Crystal & Symmetry & Method & Reflectance (450 nm) [%] \\
\hline
Mg2In3Ge & #69 & ML-DFT-r2SCAN & 80.3 \\
Ca3Ag2Zn3 & #63 & ML-DFT-r2SCAN & 70.2 \\
AlInGaAgPd2 & Imm2 & ML-DFT-r2SCAN & 56.7 \\
Sr3AgAl8 & #160 & ML-DFT-r2SCAN & 62.1 \\
Mg4PSb2N & #164 & ML-DFT-r2SCAN & 41.9 \\
BaLaAl2Ga2Ge2 & #36 & ML-DFT-r2SCAN & 55.2 \\
La2Cu2Al & #127 & ML-DFT-r2SCAN & 51.9 \\
La4Ni2Rh & #122 & ML-DFT-r2SCAN & 56.2 \\
Y3Nb5Al2B2Au5 & #139 & ML-DFT-r2SCAN & 50.0 \\
K3Mg8Se6 & #12 & ML-DFT-r2SCAN & 18.7 \\
Ca2Ir & #140 & ML-DFT-r2SCAN & 39.1 \\
La3Cr3Ni8SnPt4 & #38 & ML-DFT-r2SCAN & 53.7 \\
Sc8CrCuNi3Pd3 & #11 & ML-DFT-r2SCAN & 38.4 \\
ZrSnS & #139 & ML-DFT-r2SCAN & 46.6 \\
Sc18In4Ga2Ag & P-62m & ML-DFT-r2SCAN & 43.8 \\
RhAuPb2 & #164 & ML-DFT-r2SCAN & 56.2 \\
W8CdZn & C2/m & ML-DFT-r2SCAN & 53.5 \\
O4Sn5Ge2 & #10 & ML-DFT-r2SCAN & 47.4 \\
Ti5Cu4 & #164 & ML-DFT-r2SCAN & 49.2 \\
Sc3ON2 & #71 & ML-DFT-r2SCAN & 6.1 \\
Nb8CuCd2 & #12 & ML-DFT-r2SCAN & 56.2 \\
Mg5NiAgRh3 & #129 & ML-DFT-r2SCAN & 54.5 \\
LiSc9Nb2C11 & R-3m & ML-DFT-r2SCAN & 37.2 \\
Bi2Ni3Cu2 & #164 & ML-DFT-r2SCAN & 52.5 \\
Zr2InGa & #123 & ML-DFT-r2SCAN & 46.0 \\
ScGa & #11 & ML-DFT-r2SCAN & 41.0 \\
BaAgAl & P21/c & ML-DFT-r2SCAN & 49.1 \\
LaRh3Sb2 & #12 & ML-DFT-r2SCAN & 45.9 \\
Pd5Nb6V & #65 & ML-DFT-r2SCAN & 55.8 \\
Ce2NiS4 & #11 & ML-DFT-r2SCAN & 28.4 \\
Y2AlSi & #47 & ML-DFT-r2SCAN & 45.2 \\
Ni5GaZn6 & Cmmm & ML-DFT-r2SCAN & 39.6 \\